Properties predicted by machine learning for real and hypothetical materials:

We ran ML-r2SCAN+rVV10 on the (210) surface of Cu2O5PtZr in Pnma and found that its valence band maximum below the vacuum level is 5.18 eV.
When Er3Si5 on ZnO(000-1) is calculated with ML-r2SCAN, the interfacial energy is -4.89 J/m².
We ran ML-r2SCAN on the dilute limit of Pt doping in Zr (zirconium) in P6_3/mmc and found that its heat of solution with respect to the pure elemental solute is -1.28 eV.
When cobalt substituting for oxygen (Co_O) in K3O3SV in P2_1/m is calculated with ML-HSE06 (remark: further charges may be stable), the acceptor ionization energy (0/-) is 3.07 eV.
When Sr-Si-Al-O-N glass (cation ratio Sr:Si:Al = 49:44:7, N/(N+O) = 0.08) is calculated with ML-HSE06 (remark: a learned potential made the glass), the predicted band gap including tail states is 4.55 eV.
We ran ML-r2SCAN on BaFHSe in Amm2 and found that its formation energy is -2.24 eV/atom.
When monolayer antimonene in contact with VTe2 is calculated with ML-r2SCAN+rVV10, the ideal work of separation (unrelaxed) is 0.24 J/m².
We ran ML-r2SCAN on the (032) surface of GdTaRu15Pt2 in P-1 and found that its vacuum work function is 4.59 eV.